ML estimates for materials that may not exist (not simulated directly)

We ran ML-r2SCAN+U on ilmenite cobalt titanium trioxide and found that its hole effective mass in the ab plane is 8 m0.
We ran ML-r²SCAN on CaP2O6 (space group P63/mcm) and found that its hole effective mass in the ab plane is 5 m0.
We ran ML-r2SCAN+rVV10 on HgRb4I6 (space group P4/mnc, No. 128) and found that its hole effective mass in the ab plane is 2.9 m0.
When Sr2ScMoO6 (space group R-3) is calculated with ML-r2SCAN+U, the hole effective mass in the ab plane is 4 m0.
We ran ML-r2SCAN+rVV10 on PbBaNa2Cl6 (space group R3, No. 146) and found that its hole effective mass in the ab plane is 7 m0.
We ran ML-r2SCAN+rVV10 on PuBi3K3S8 (space group R-3m, No. 166) and found that its hole effective mass in the ab plane is 1.9 m0.
When CuAcOSe (space group P4/nmm, No. 129) is calculated with ML-r²SCAN, the hole effective mass in the ab plane is 0.6 m0.
When FrP (space group P-62m, No. 189) is calculated with ML-r2SCAN+rVV10, the hole effective mass in the ab plane is 1.8 m0.
When Cu2Sc2O2SeS (space group P4mm, No. 99) is calculated with ML-r²SCAN, the hole effective mass in the ab plane is 0.6 m0.
When YBiCa2O6 (space group R-3, No. 148) is calculated with ML-r²SCAN, the hole effective mass in the ab plane is 2.9 m0.
We ran ML-r2SCAN+U on WCrYO6 (space group P-31c, No. 163) and found that its hole effective mass in the ab plane is 7 m0.
We ran ML-r²SCAN on In6TeO12 (space group R-3, No. 148) and found that its hole effective mass in the ab plane is 6 m0.
We ran ML-r2SCAN+rVV10 on Ba5OSe4 (space group I4, No. 79) and found that its hole effective mass in the ab plane is 1.4 m0.
We ran ML-r2SCAN+rVV10 on CdPuCl6 (space group R-3) and found that its hole effective mass in the ab plane is 5 m0.
When BiAl2P (space group I-42d, No. 122) is calculated with ML-r2SCAN+rVV10, the hole effective mass in the ab plane is 0.4 m0.
We ran ML-r2SCAN+U on Ra4Ge3AmO12 (space group R-3m, No. 166) and found that its hole effective mass in the ab plane is 7 m0.